Surrogate-model predictions

* film of Fe3Si(110) on LaRh2(100): surrogate r²SCAN+rVV10 interfacial work of separation 3.34 J/m2
* film of Yb(111) on TiC(100): surrogate r²SCAN+rVV10 interfacial work of separation 2.12 J/m2
* film of Mg(10-10) on TiGe2(111): surrogate r²SCAN+rVV10 interfacial work of separation 1.54 J/m2
* Cmcm ZrSi2(021) on P63/mmc SrCuAs(11-20): surrogate r²SCAN+rVV10 (remark: this method failed a lab check: work of separation) interfacial work of separation 1.42 J/m2
* P42/mnm NiF2(110) on F-43m GaN(100): surrogate r²SCAN+rVV10 interfacial work of separation 2.49 J/m2
* film of Cu(110) on Ag3Sn(001): surrogate r²SCAN+rVV10 interfacial work of separation 2.27 J/m2
* film of LaCu2(10-10) on Ru(0001): surrogate r²SCAN+rVV10 interfacial work of separation 3.49 J/m2
* film of Se(10-10) on HfO2(010) [Pbca]: surrogate r²SCAN+rVV10 interfacial work of separation 0.52 J/m2
* film of β-MoTe2(001) on CoSn2(100): surrogate r²SCAN+rVV10 interfacial work of separation 0.58 J/m2
* Rh(111) on C-ended WC(0001) (tungsten carbide structure): surrogate r²SCAN+rVV10 (remark: this method has passed no lab check, and failed one on pairs that react) interfacial work of separation 5.58 J/m2
* film of YCu5(10-10) on YPt3(100): surrogate r²SCAN+rVV10 interfacial work of separation 4.38 J/m2
* film of TbMg(110) on YH2(111): surrogate r²SCAN+rVV10 interfacial work of separation 1.45 J/m2